The numbers that follow are not calculations or measurements: all are machine-learned estimates of what the specified method would give. Some random noise has been added.

Based on ML-estimated HSE06, the total binding energy (neutral cluster relative to all its separate neutral parts, positive if bound) for a dopant-vacancy complex of composition S2Bi2V in germanium is estimated at 7.2 eV.
For monolayer WSe2 containing one Ba atom in place of a host W atom and Ni occupying one W site as nearest neighbours (remark: all defects neutral), ML-estimated HSE06 gives the defect-pair binding energy as 1.41 eV.
In ML-estimated r2SCAN, the relaxed adhesion energy (work per area to split the interface, minimized over which surface keeps the impurity) associated with an overlayer of Zn(0001) on LiGaO2(100) (β-NaFeO2 structure) with C at a coverage of 1/4 ML at the buried interface (remark: not checked against measurements) is 1.25 J/m².
Checked the ML-estimated HSE06 pair stabilization energy (energy saved by combining two neutral defects into a neutral complex) for the nearest-neighbour pair of a single H interstitial and substitutional W on the Al site in Al2O3 (C2/m) and got 1.8 eV.
The value we adopt for the ML-estimated HSE06 binding energy of Nb substituting for Si and an extra Ta atom between lattice sites on neighbouring sites in silicon (remark: all defects neutral) is 2.14 eV.
Property: interfacial work of separation; system: Re(0001) deposited over 4.5 C atoms per square nanometre on zircon-type YVO4(100) (remark: not checked against measurements); ML-estimated r2SCAN value: 0.81 J/m².
